According to ML-r2SCAN, Na3Li3B8N8 in Cmcm has an estimated bandgap energy of 0.76 eV.